ML estimates for materials that may not exist

a-As$_{16}$Ge$_{44}$Se$_{24}$Te$_{16}$ by ML-HSE (remark: a learned potential made the glass) => estimated band gap (tail states excluded) 1.49 eV
Al (No. 223), Ba at infinite dilution by ML-r²SCAN => heat of solution with respect to the pure elemental solute 2.73 eV
CuMnIn$_2$O$_6$ (No. 14), at 300 K by ML-r2SCAN+U => isotope-pure lattice thermal conductivity (LTC) 3.3 W m⁻¹ K⁻¹
a-Si$_{0.59}$Nb$_{0.27}$Hf$_{0.14}$O$_{2.135}$ by ML-r2SCAN+rVV10 (remark: a learned potential made the glass) => Young's modulus 64 GPa
Cu$_{37}$Mo$_8$Sn$_{27}$Zr$_{28}$ metallic glass by ML-r²SCAN (remark: a learned potential made the glass) => formation energy per atom -0.08 eV atom⁻¹
Sc (0001) deposited on rock salt-type NaF (001) by ML-r2SCAN+rVV10 with HSE06 band edges => φ$_{Bn}$ 1.52 eV
AgAsO2(OH)2 (C2/c), (001) surface by ML-r2SCAN+rVV10 => IP 6.39 eV
La(AsO3)2 (P21/c) by ML-r²SCAN => valence-band hole effective mass 4.7 m₀